1. palladium diselenide [P2_1/c]: ML-r2SCAN + spin-orbit coupling conduction spin splitting 0.0 meV
2. LiSbS2 [C2/c]: ML-r2SCAN + spin-orbit coupling conduction spin splitting 0.0 meV
3. Fr2RbPCl6 [Fm-3m]: ML-r2SCAN + spin-orbit coupling conduction spin splitting 0.0 meV
4. Cs4K2BiAs [P-6m2]: ML-r2SCAN + spin-orbit coupling conduction spin splitting 0.1 meV
5. C14H18CuO [C2/c]: ML-r2SCAN + spin-orbit coupling conduction spin splitting 0.0 meV
6. Hf3K2SeF12 [P1]: ML-r2SCAN + spin-orbit coupling conduction spin splitting 8.6 meV
7. Re2O11Si2 [Pnma]: ML-r2SCAN + spin-orbit coupling conduction spin splitting 0.0 meV
8. PbAcO4Cl [C2/m]: ML-r2SCAN + spin-orbit coupling conduction spin splitting 0.0 meV
9. IBrCl [P1]: ML-r2SCAN + spin-orbit coupling conduction spin splitting 67.0 meV
10. UCeRb2Te6 [C2/c]: ML-r2SCAN + spin-orbit coupling conduction spin splitting 0.0 meV
11. LiScW2O8 [I-4m2]: ML-r2SCAN + spin-orbit coupling conduction spin splitting 0.0 meV
12. GaLa3Se6 [Cmc2_1]: ML-r2SCAN + spin-orbit coupling conduction spin splitting 0.2 meV